Estimates for ideal, clean interfaces

Al(111) on top of TiAl-terminated antiperovskite-structured Ti3AlC(001) by ML-estimated r2SCAN+rVV10 (remark: this method has passed no lab check, and failed one on pairs that react) → separation work 2.44 J/m^2
Bi(0001) on top of Pt-terminated delafossite-structured PtCoO2(0001) by ML-estimated r2SCAN+rVV10 (remark: this method has passed no lab check, and failed one on pairs that react) → separation work 2.77 J/m^2
Cu2ZnSiTe4(001) [I-42m]/NaMgAs(101) [P4/nmm] junction by ML-estimated r2SCAN+rVV10 → ideal work of separation (W_sep) 0.62 J/m^2
NbN(10-10) [P-6m2]/CaSnO3(01-12) [R-3] junction by ML-estimated r2SCAN+rVV10 (remark: this method failed a lab check: work of separation) → ideal work of separation (W_sep) 1.48 J/m^2
Im-3m Ra(100) on P2/c InNbO4(110) by ML-estimated r2SCAN+rVV10 (remark: this method failed a lab check: work of separation) → ideal work of separation (W_sep) 2.29 J/m^2
Ta(110) [Im-3m]/NaTmS2(10-14) [R-3m] junction by ML-estimated r2SCAN+rVV10 (remark: this method failed a lab check: work of separation) → ideal work of separation (W_sep) 1.85 J/m^2
K(110) on top of MnP-structured PtSi(111) by ML-estimated r2SCAN+rVV10 (remark: this method has passed no lab check, and failed one on pairs that react) → separation work 1.35 J/m^2
Rb2Se(111) [Fm-3m]/Sb2Te3(0001) [R-3m] junction by ML-estimated r2SCAN+rVV10 → ideal work of separation (W_sep) 0.2 J/m^2
Nb(110) [Im-3m]/MoN(10-10) [P63mc] junction by ML-estimated r2SCAN+rVV10 → ideal work of separation (W_sep) 4.8 J/m^2
Mg2Sn(110) [Fm-3m]/HgCdTe2(112) [P-4m2] [zincblende (110)] junction by ML-estimated r2SCAN+rVV10 → ideal work of separation (W_sep) 1.15 J/m^2
V8N(100) [P42/mnm]/SrZrO3(010) [Pnma] junction by ML-estimated r2SCAN+rVV10 (remark: this method failed a lab check: work of separation) → ideal work of separation (W_sep) 2.37 J/m^2
MgPd(100) [Pm-3m]/Ti2GaN(10-10) [P63/mmc] junction by ML-estimated r2SCAN+rVV10 → ideal work of separation (W_sep) 2.11 J/m^2
ZrPtGe(001) [Pnma]/PtTe2(0001) [P-3m1] junction by ML-estimated r2SCAN+rVV10 → ideal work of separation (W_sep) 1.41 J/m^2
HfC(100) [Fm-3m]/TiAl3(112) [I4/mmm] junction by ML-estimated r2SCAN+rVV10 → ideal work of separation (W_sep) 2.38 J/m^2
HgIn(10-14) [R-3m]/RuO2(110) [P42/mnm] junction by ML-estimated r2SCAN+rVV10 → ideal work of separation (W_sep) 1.58 J/m^2
Zr3Al3C5(0001) [P63/mmc]/Nb3Se4(11-20) [P63/m] junction by ML-estimated r2SCAN+rVV10 → ideal work of separation (W_sep) 1.26 J/m^2
PtO2(110) [Pnnm]/ZnS(110) [F-43m] junction by ML-estimated r2SCAN+rVV10 → ideal work of separation (W_sep) 1.33 J/m^2
AgYTe2(001) [P-421m]/LuNbO4(010) [C2/c] junction by ML-estimated r2SCAN+rVV10 → ideal work of separation (W_sep) 0.58 J/m^2
K3Sb(10-10) [P63/mmc]/AlInAs2(100) [P-4m2] [zincblende (110)] junction by ML-estimated r2SCAN+rVV10 → ideal work of separation (W_sep) 0.42 J/m^2
K(110) on top of X1 oxyorthosilicate-structured La2SiO5(100) by ML-estimated r2SCAN+rVV10 (remark: this method failed a lab check: a work of adhesion's change between two substrates) → separation work 0.56 J/m^2
Pm-3m YZn(111) on P63/mmc Mg(0001) by ML-estimated r2SCAN+rVV10 → ideal work of separation (W_sep) 2.03 J/m^2
Hf3Al3C5(0001) [P63/mmc]/TiSi(110) [Pnma] junction by ML-estimated r2SCAN+rVV10 → ideal work of separation (W_sep) 2.37 J/m^2
P6/mmm YB2(10-10) on P-6m2 ZrTe(10-10) by ML-estimated r2SCAN+rVV10 → ideal work of separation (W_sep) 1.72 J/m^2
V3Sn(110) [Pm-3n]/Pb3O4(100) [Pbam] junction by ML-estimated r2SCAN+rVV10 (remark: this method failed a lab check: work of separation) → ideal work of separation (W_sep) 4.67 J/m^2